Estimates for ideal, clean interfaces

Crystal; Method; Remark; Ideal work of separation (W_sep) [J/m²]
film of Cu₂CdGeTe₄(001) [I4̄2m] on MgH₂(110) [P4₂/mnm]; surrogate r2SCAN+rVV10; -; 0.7
Fm-3m HoS(100) on Fd-3m La2Sn2O7(100); surrogate r2SCAN+rVV10; this method failed a lab check: work of separation; 1.9
film of K(100) [Im3̄m] on GeTe(100) [Fm3̄m]; surrogate r2SCAN+rVV10; this method failed a lab check: work of separation; 0.6
Fm-3m SrS(100) on Pa-3 RuSe2(100); surrogate r2SCAN+rVV10; -; 0.7
P4/mmm FePt(100) on Fd-3m LaNi2(100); surrogate r2SCAN+rVV10; -; 3.6
film of Pd₂Si(0001) [P6̄2m] on NdGa₂(0001) [P6/mmm]; surrogate r2SCAN+rVV10; -; 2.9
film of Co(101̄0) [P6₃/mmc] on HoS(100) [Fm3̄m]; surrogate r2SCAN+rVV10; -; 2.4
film of YbIn(110) [Pm3̄m] on Ta₂C(0001) [P3̄m1]; surrogate r2SCAN+rVV10; -; 3
film of LaMg₂(111) [Fd3̄m] on GeTe(112̄0) [R3m]; surrogate r2SCAN+rVV10; this method failed a lab check: work of separation; 2
4H SiC(0001)B on R-3m RbSmO2(0001); surrogate r2SCAN+rVV10; -; 0.7
film of TbAs(100) [Fm3̄m] on V(110) [Im3̄m]; surrogate r2SCAN+rVV10; -; 2.6
P4/mbm Nb3Si2(100) on I4/mmm Y2BiO2(101); surrogate r2SCAN+rVV10; -; 2